Output of a DFT surrogate for known or invented materials (not simulated directly).

Co₃NpB₂ [#191] by ML-DFT-r2SCAN => smallest principal plasma frequency 2.2 eV
SnZnSbAs [#9], Ni on the Zn site (Ni_Zn), Δμ at the growth limit of lowest defect ΔHf by ML-r2SCAN+rVV10 with HSE06 band edges (remark: further charges may be stable) => defect formation energy ΔHD,q (q = +1, EF = EV) 1.6 eV
Au₄WCuAl₆Y₄ [#8] by ML-DFT-r2SCAN => imaginary part of the dielectric constant due to interband transitions at 1.5 eV 27
YCsO₂ [#15] by ML-r2SCAN+rVV10 => Young's modulus (Y) 61 GPa
Rh₃₆Pd₁₈La₂Ba [#164] by ML-DFT-r2SCAN => CIELAB lightness 87
BaAlIO6 [P312] by ML-DFT-r2SCAN => conduction-band effective mass parallel to the ab plane 0.6 m0
olivine-type InLiGeO₄ by ML-DFT-r2SCAN => elastic constant C66 51 GPa
Zn₂Gd₂O₅ [#12] by ML-r2SCAN shifted to the HSE06 gap => direct-transition absorption coefficient α(589 nm) 0 per μm
La3AsSe3 [R3c] by ML-r2SCAN and PBEsol+U => intensity of the strongest infrared line 805 km/mol
PbNi₂Cu₂Y₄Dy [#166] by ML-DFT-r2SCAN => imaginary part of the dielectric function at 633 nm 16
Tl2PdBr6 [Amm2] by ML-r2SCAN and r2SCAN+rVV10 => index of refraction (n) 2.5
W₃Mn₂Ta₃ [#71] by ML-DFT-r2SCAN => elastic constant C66 104 GPa